Estimates, from a fitted model

# ML-estimated dielectric constant; ML-estimated volume per atom [Å³]
LuSe₆TaTi 39 23.2
Ba₄Sb₆Se₁₉ 16 30.0
La₂Ti₂SiS₉ 21 21.7
ErGaO₃ 13 11.82
Sr₂Cr₀.₆₉Re₁.₃₁O₆ 23 12.20
Ti₀.₂₅Zr₀.₂₅Hf₀.₂₅Sn₀.₂₄C₀.₀₁O₂ 27 11.42
Ba₃La₂SeO₉ 19 16.15
Ba₂InNb₀.₉₇Sb₀.₀₃Mo₀.₀₂O₆.₀₆ 31 14.18